# Machine-learning estimates for real and hypothetical materials

Calculations on NaLiZn2As2 (I-42d) with ML-r2SCAN meta-GGA yield a static permittivity of 17.9.